# Neural-network predictions for materials that may not exist (not calculations)

With ML-DD-RSH-CAM, we obtain for a F vacancy (V_F) in CaGeF₆ [No. 225] (remark: further charges may be stable) a transition level ε(0/−1) measured from the VBM of 9.3 eV.